Surrogate-model predictions

estimated r2SCAN+rVV10 predicts that trigonal titanium ditelluride (0001) on top of rhombohedral magnesium titanate (0001) (remark: this method failed a lab check: work of separation) has a work of separation of 0.37 J/m². estimated r2SCAN+rVV10 predicts that Pbcn W2C(010) on I-42d AgInS2(101) (remark: this method failed a lab check: work of separation) has a work of separation of 2.6 J/m². estimated r2SCAN+rVV10 predicts that cubic argon(110) on top of cubic strontium fluoride (111) has a work of separation of 0.12 J/m². estimated r2SCAN+rVV10 predicts that hexagonal palladium monotelluride (10-10) on top of fcc silver(100) has a work of separation of 1.46 J/m². estimated r2SCAN+rVV10 gives cubic HfRu(111) on top of fcc platinum(111) a work of separation of 4.64 J/m². estimated r2SCAN+rVV10 predicts that orthorhombic Y$_{3}$Ge$_{5}$(010) on top of cubic sodium bromide (100) (remark: this method failed a lab check: work of separation) has a work of separation of 0.39 J/m². estimated r2SCAN+rVV10 predicts that Fm-3m Co2FeAl(100) on P4/nmm CaHCl(001) (remark: this method failed a lab check: work of separation) has a work of separation of 0.62 J/m². estimated r2SCAN+rVV10 predicts that hexagonal samarium(0001) on top of zinc-blende zinc telluride (110) (remark: this method failed a lab check: work of separation) has a work of separation of 1.6 J/m². estimated r2SCAN+rVV10 predicts that monoclinic molybdenum dioxide (010) on top of L12 trinickel silicide (111) has a work of separation of 1.69 J/m². estimated r2SCAN+rVV10 predicts that orthorhombic hafnium disilicide (010) on top of orthorhombic platinum digermanide (010) has a work of separation of 2.75 J/m². estimated r2SCAN+rVV10 gives orthorhombic Ru$_{2}$Si(010) on top of cubic dysprosium dihydride (110) a work of separation of 2.64 J/m². estimated r2SCAN+rVV10 gives tetragonal cobalt distannide (101) on top of orthorhombic vanadium monoboride (010) a work of separation of 3.13 J/m². estimated r2SCAN+rVV10 predicts that β-Mn-type Mo$_{3}$Al$_{2}$C(100) on top of cubic tantalum carbide (100) has a work of separation of 3.51 J/m². estimated r2SCAN+rVV10 gives orthorhombic palladium monosilicide (101) on top of cubic KHgF$_{3}$(110) (remark: this method failed a lab check: work of separation) a work of separation of 1.6 J/m². estimated r2SCAN+rVV10 predicts that cubic silicon(111) on top of trigonal tin diselenide (0001) has a work of separation of 1.48 J/m². estimated r2SCAN+rVV10 predicts that P-3m1 NiTe2(0001) on Fm-3m Rb2O(100) (remark: this method failed a lab check: work of separation) has a work of separation of 0.46 J/m². estimated r2SCAN+rVV10 gives cubic TaIr$_{3}$(110) on top of α-Pt$_{2}$Si(112) a work of separation of 4.83 J/m². estimated r2SCAN+rVV10 predicts that molybdenum disilicide (101) with an antimony(0001) overlayer (remark: this method has passed no lab check, and failed one on pairs that react) has a work of separation of 1.2 J/m². estimated r2SCAN+rVV10 predicts that rhombohedral RbLuO$_{2}$(0001) on top of trigonal MgAl$_{2}$C$_{2}$(0001) has a work of separation of 0.21 J/m². estimated r2SCAN+rVV10 gives P4132 Ta3Al2C(100) on R-3c IrF3(10-11) (remark: this method failed a lab check: work of separation) a work of separation of 4.19 J/m². estimated r2SCAN+rVV10 gives rutile iridium oxide (100) on top of cubic xenon(100) (remark: this method failed a lab check: work of separation) a work of separation of 0.27 J/m². estimated r2SCAN+rVV10 predicts that hexagonal vanadium phosphide (10-10) on top of tetragonal InGaSb$_{2}$(001) [zincblende (100)] (remark: this method failed a lab check: work of separation) has a work of separation of 1.14 J/m². estimated r2SCAN+rVV10 predicts that tetragonal titanium aluminide (001) on top of orthorhombic zirconium monosilicide (001) has a work of separation of 3.49 J/m². estimated r2SCAN+rVV10 gives fcc cobalt(110) on top of rhombohedral RbHoS$_{2}$(10-14) (remark: this method failed a lab check: work of separation) a work of separation of 1.45 J/m².